Estimated by a model fitted to DFT

crystal; symmetry; case; method; remark; result
wurtzite GaN; -; first-neighbour pair formed by P at a site normally held by N and W on the Ga sublattice; surrogate HSE06; -; pair binding energy for a Fermi level at the valence band's top 0.07 eV
m-ZrO2; -; complex of a Sc atom occupying a Zr site and a Mn interstitial; ML-HSE06; -; charge-neutral pair binding energy 3.4 eV
cubic AlAs; -; Ag on Al's site next to interstitial C; ML-estimated HSE06; -; binding energy (positive if they attract) (Ag_Al(-1) + C_i(0) → Ag_Al–C_i(-1)) 0.84 eV
Si-I; -; single Ni interstitial and the V_Si defect on neighbouring sites; surrogate HSE06; -; binding energy for all-neutral constituents 1.33 eV
GaP; F-43m; interstitial Br diffusion, zinc-blende, charge +1; ML-predicted HSE06; -; rate-limiting migration barrier 1.33 eV
quartz-type GeO2; -; As-on-O substitution and S at a site normally held by O on neighbouring sites; surrogate HSE06; -; pair binding energy (As_O(+1) + S_O(+2) → As_O–S_O(+3)) 1.12 eV
rutile TiO2; -; vacancy-mediated Fe_Ti (V_Ti partner) carrying total charge -4; estimated r2SCAN; -; migration enthalpy 1.77 eV
zinc-blende ZnTe; -; C interstitial carrying total charge +2; ML-HSE06; -; energy barrier for diffusion (excluding formation) 0.85 eV
La2O3; -; +1 state of diffusing P interstitials, hexagonal; estimated r2SCAN; -; migration enthalpy 1.16 eV
β-Ga2O3; -; nearest-neighbour configuration of the Cr interstitial and the Si_Ga substitutional defect; ML-predicted HSE06; shallow levels aren't counted; location of ε(+4/+3) above the valence band edge 1.08 eV
sapphire (Al2O3); -; In occupying one Al site paired with a single Na atom replacing Al at nearest-neighbour distance; ML-estimated HSE06; shallow levels aren't counted; energy of the 0/-1 transition above the valence band top 1.26 eV
monoclinic HfO2; -; Sn on Hf's site next to interstitial Mn; surrogate HSE06; -; association energy for Sn_Hf(0) + Mn_i(+4) → Sn_Hf–Mn_i(+4) 0.24 eV
3C-SiC; -; complex of Cd occupying one C site and interstitial Cl at nearest-neighbour separation; ML-predicted HSE06; shallow levels aren't counted; energy of the +2/+1 transition below the conduction band bottom 2.01 eV
fluorite CaF2; -; nearest-neighbour configuration of Li on the Ca sublattice and substitutional As on the F site; ML-predicted HSE06; -; equilibrium binding energy at the conduction band's bottom -0.21 eV
diamond; -; N on the C sublattice adjacent to Na at an interstitial site; ML-estimated HSE06; -; binding energy (positive if they attract) (Fermi level at the conduction band's bottom) 2.7 eV
zincite (ZnO); -; C occupying one O site as a nearest neighbour of substitutional N on the O site; ML-HSE06; -; binding energy with the Fermi level at the valence band's top 1.63 eV